O on P's site in Sr2CaAlPO3 [P63/mmc] was studied in ML-DD-RSH-CAM (remark: further charges may be stable), where its (1+/0) donor level above the valence band equals 2.11 eV.
Within ML-HSE, silicon incorporated on the gallium sublattice in Al₃GaO₆ [R3̄, no. 148] (remark: further charges may be stable) is found to have a (1+/0) donor level above the valence band of 6.55 eV.
A phosphorus monovacancy in AsMgPSi [I2₁2₁2₁, no. 24] was studied in ML-HSE (remark: further charges may be stable), where its (1+/0) donor level above the valence band equals 0.97 eV.
Arsenic incorporated on the selenium sublattice in sodium selenide [Fm3̄m, no. 225] was studied in ML-r2SCAN+rVV10 with HSE06 band edges (remark: further charges may be stable), where its (1+/0) donor level above the valence band equals 0.60 eV.
Within ML-HSE, an antimony monovacancy in antimony pentoxide [P4₁2₁2, no. 92] (remark: further charges may be stable) is found to have a (1+/0) donor level above the valence band of 1.51 eV.
Within ML-DD-RSH-CAM, a vanadium monovacancy in Cs₃O₃SV [P2₁/m, no. 11] (remark: further charges may be stable) is found to have a (1+/0) donor level above the valence band of 3.94 eV.
Sb on Si's site in PbSi31 [I-43m] was studied in ML-r2SCAN with HSE06 band edges (remark: further charges may be stable), where its (1+/0) donor level above the valence band equals 0.96 eV.
An arsenic monovacancy in AsFMgO₄Sr [C2/c, no. 15] was studied in ML-r2SCAN with HSE06 band edges (remark: further charges may be stable), where its (1+/0) donor level above the valence band equals 3.00 eV.